{"formula": "LaYMgScAg2Ir2", "sg": "C2/m", "xc": "ML-r2SCAN", "interband ε2 (0.5 eV)": 66}
{"formula": "Hf3ZrPt4", "sg": "Pm", "xc": "ML-r2SCAN", "interband ε2 (0.5 eV)": 56}
{"formula": "Ba₂AuSn₃ intermetallic", "sg": "Fmmm", "xc": "ML-r2SCAN", "interband ε2 (0.5 eV)": 23}
{"formula": "Ba2NiPt3B4", "sg": "P-4m2", "xc": "ML-r2SCAN", "interband ε2 (0.5 eV)": 39}
{"formula": "SbAs₃", "sg": "R3m", "xc": "ML-r2SCAN+rVV10", "interband ε2 (0.5 eV)": 38}
{"formula": "LaPd intermetallic", "sg": "Pm-3m", "xc": "ML-r2SCAN", "interband ε2 (0.5 eV)": 9}
{"formula": "SbAu₂Ga₃", "sg": "P6/mmm", "xc": "ML-r2SCAN", "interband ε2 (0.5 eV)": 85}
{"formula": "SbTe₂MoPd₁₀", "sg": "P1", "xc": "ML-r2SCAN", "interband ε2 (0.5 eV)": 68}
{"formula": "Zr₂Ta₂Nb₃ZnSn₂", "sg": "Fm-3m", "xc": "ML-r2SCAN", "interband ε2 (0.5 eV)": 78}
{"formula": "palladium rhodium boride (Pd₂RhB)", "sg": "Imm2", "xc": "ML-r2SCAN", "interband ε2 (0.5 eV)": 80}
{"formula": "SrCrCuPtAu₂", "sg": "Pmm2", "xc": "ML-r2SCAN", "interband ε2 (0.5 eV)": 38}
{"formula": "zinc palladium silicide (ZnPd₂Si)", "sg": "Cmcm", "xc": "ML-r2SCAN", "interband ε2 (0.5 eV)": 43}
{"formula": "Ca₃Y₃In₃Ga₂Ge₆", "sg": "I4cm", "xc": "ML-r2SCAN", "interband ε2 (0.5 eV)": 54}
{"formula": "La₂C₅Ga", "sg": "Pbam", "xc": "ML-r2SCAN", "interband ε2 (0.5 eV)": 43}
{"formula": "Y₈Ga intermetallic", "sg": "I4/mmm", "xc": "ML-r2SCAN", "interband ε2 (0.5 eV)": 68}
{"formula": "InPd2Al9", "sg": "I41/amd", "xc": "ML-r2SCAN", "interband ε2 (0.5 eV)": 165}
{"formula": "HfSn6Cu2", "sg": "C2/m", "xc": "ML-r2SCAN", "interband ε2 (0.5 eV)": 98}
{"formula": "Ba₃La₂Pt₄Zn₂ intermetallic", "sg": "P-3m1", "xc": "ML-r2SCAN+rVV10", "interband ε2 (0.5 eV)": 53}
{"formula": "Ga₅ReMo₆ intermetallic", "sg": "Immm", "xc": "ML-r2SCAN", "interband ε2 (0.5 eV)": 72}
{"formula": "samarium nickel silicide (SmNiSi)", "sg": "P6₃/mmc", "xc": "ML-r2SCAN", "interband ε2 (0.5 eV)": 47}
{"formula": "Sc₂NiPtNb₆ intermetallic", "sg": "Fm-3m", "xc": "ML-r2SCAN", "interband ε2 (0.5 eV)": 113}
{"formula": "Sc₃Ir₂In intermetallic", "sg": "P4/mmm", "xc": "ML-r2SCAN", "interband ε2 (0.5 eV)": 39}
{"formula": "Zr₃Ni₂PdZn₃ intermetallic", "sg": "P-62m", "xc": "ML-r2SCAN", "interband ε2 (0.5 eV)": 86}
{"formula": "Sc₃MgCu₈ intermetallic", "sg": "P3m1", "xc": "ML-r2SCAN", "interband ε2 (0.5 eV)": 121}
{"formula": "NbTi₂Zn₂ intermetallic", "sg": "C2/m", "xc": "ML-r2SCAN", "interband ε2 (0.5 eV)": 76}
{"formula": "lanthanum aluminum silicide (LaAl₄Si₃)", "sg": "C2/m", "xc": "ML-r2SCAN", "interband ε2 (0.5 eV)": 55}
{"formula": "CrRhGa intermetallic", "sg": "I4mm", "xc": "ML-r2SCAN", "interband ε2 (0.5 eV)": 31}
{"formula": "calcium platinum indium phosphide (Ca₂Pt₇InP₃)", "sg": "I-4m2", "xc": "ML-r2SCAN", "interband ε2 (0.5 eV)": 33}
{"formula": "La₂Pd₃TaZr₄ intermetallic", "sg": "R-3m", "xc": "ML-r2SCAN", "interband ε2 (0.5 eV)": 81}
{"formula": "Zn2Ni7Al2", "sg": "C2/m", "xc": "ML-r2SCAN", "interband ε2 (0.5 eV)": 87}
{"formula": "SrRhPt₂Ti₄ intermetallic", "sg": "R-3m", "xc": "ML-r2SCAN", "interband ε2 (0.5 eV)": 51}
{"formula": "Sc₅Ag₄In intermetallic", "sg": "P4/mmm", "xc": "ML-r2SCAN", "interband ε2 (0.5 eV)": 52}